Estimates for ideal, clean interfaces

Within surrogate r2SCAN+rVV10, TaN(10-10) [P-6m2] on tetragonal Ba₄As₂O(110) (remark: this method failed a lab check: work of separation) is found to have a work of interfacial separation of 0.71 J/m^2.

Within surrogate r2SCAN+rVV10, cubic ZrMo₂(111) on fcc Rh(100) is found to have a work of interfacial separation of 5.99 J/m^2.

tetragonal WSi₂(110) on cubic NbC(100) was studied in surrogate r2SCAN+rVV10, where its work of interfacial separation equals 2.5 J/m^2.

β-Ta₂N(11-2-1) on cubic TiPtGe(110) was studied in surrogate r2SCAN+rVV10 (remark: this method failed a lab check: work of separation), where its work of interfacial separation equals 3.5 J/m^2.

Im-3m Nb(111) on Pm-3m HoRh(110) was studied in surrogate r2SCAN+rVV10, where its work of interfacial separation equals 3.29 J/m^2.

orthorhombic Ag₃AsS₄(010) on rhombohedral RbLaO₂(0001) was studied in surrogate r2SCAN+rVV10, where its work of interfacial separation equals 0.37 J/m^2.

CrB-type TaB(010) on fcc Au(100) was studied in surrogate r2SCAN+rVV10, where its work of interfacial separation equals 3.88 J/m^2.

Within surrogate r2SCAN+rVV10, δ-ZnCl₂(010) on trigonal BaZnO₂(01-12) is found to have a work of interfacial separation of 1.23 J/m^2.

Within surrogate r2SCAN+rVV10, Cmcm ScGe2(021) on Pm-3m LaAlO3(110) (remark: this method failed a lab check: work of separation) is found to have a work of interfacial separation of 1.71 J/m^2.

tetragonal Zr₃Si(110) on orthorhombic CoGe₂(201) was studied in surrogate r2SCAN+rVV10, where its work of interfacial separation equals 3.99 J/m^2.

Within surrogate r2SCAN+rVV10, D03 Fe₃Si(111) on tetragonal K₂PtCl₄(100) (remark: this method failed a lab check: work of separation) is found to have a work of interfacial separation of 0.76 J/m^2.

Within surrogate r2SCAN+rVV10, orthorhombic YCuS₂(100) on cubic PbTe(111) is found to have a work of interfacial separation of 0.37 J/m^2.

Within surrogate r2SCAN+rVV10, fluorite-type NiSi₂(110) on anti-ThCr2Si2-type Gd₂BiO₂(001) is found to have a work of interfacial separation of 2.31 J/m^2.

hexagonal Ta₂AlC(0001) on hexagonal Nb₃S₄(10-10) was studied in surrogate r2SCAN+rVV10, where its work of interfacial separation equals 2.69 J/m^2.

Within surrogate r2SCAN+rVV10, bcc Ta(100) on tetragonal Nb₄O₅(101) is found to have a work of interfacial separation of 3.24 J/m^2.

Within surrogate r2SCAN+rVV10, tetragonal NbTe₄(100) on orthorhombic KAs(001) (remark: this method failed a lab check: work of separation) is found to have a work of interfacial separation of 0.6 J/m^2.

cubic YPd₃(110) on rhombohedral RbTbS₂(10-14) was studied in surrogate r2SCAN+rVV10 (remark: this method failed a lab check: work of separation), where its work of interfacial separation equals 1.49 J/m^2.

Within surrogate r2SCAN+rVV10, Immm V3B4(110) on P4mm BaTiO3(100) (remark: this method failed a lab check: work of separation) is found to have a work of interfacial separation of 2.25 J/m^2.

Within surrogate r2SCAN+rVV10, cubic FeCo(110) on tetragonal Zr₂Si(101) is found to have a work of interfacial separation of 3.52 J/m^2.

Within surrogate r2SCAN+rVV10, tetragonal Nb₂₁S₈(100) on orthorhombic Sr₂PdO₃(001) (remark: this method failed a lab check: work of separation) is found to have a work of interfacial separation of 1.71 J/m^2.

R-3m RbLaO2(10-14) on P-4m2 Si3Ge(112) [diamond structure (110)] was studied in surrogate r2SCAN+rVV10, where its work of interfacial separation equals 0.77 J/m^2.

413 MAX phase AlTi₄N₃(0001) on rhombohedral NaInS₂(10-14) was studied in surrogate r2SCAN+rVV10 (remark: this method failed a lab check: work of separation), where its work of interfacial separation equals 2.93 J/m^2.

Within surrogate r2SCAN+rVV10, Pm-3m Ti3AlN(110) on Pmc21 ScAlN2(110) [wurtzite (10-10)] (remark: this method failed a lab check: work of separation) is found to have a work of interfacial separation of 3.12 J/m^2.

Within surrogate r2SCAN+rVV10, orthorhombic BaB₂Se₆(001) on rock-salt KH(110) is found to have a work of interfacial separation of 0.26 J/m^2.